ML-r2SCAN with HSE06 band edges gives Er on Y's site in LaY7O12 (C2/c) (in the growth that favours it most) (remark: further charges may be stable) a formation energy at the VBM for charge state 0 of 0.03 eV.